{"compound": "Ti3P-type Ta₃Si", "method": "ML-PBEsol", "bulk resistivity at room temperature [μΩ·cm]": 142}
{"compound": "tetragonal CdCa", "space_group": "I4/mmm, #139", "method": "ML-r2SCAN", "bulk resistivity at room temperature [μΩ·cm]": 12.9}
{"compound": "orthorhombic GaPdY₂", "space_group": "Imma, #74", "method": "ML-r2SCAN", "bulk resistivity at room temperature [μΩ·cm]": 51}
{"compound": "orthorhombic Cd₆ScSr₂C₄N₈", "space_group": "Pnma, #62", "method": "ML-PBEsol + spin-orbit coupling", "bulk resistivity at room temperature [μΩ·cm]": 39.9}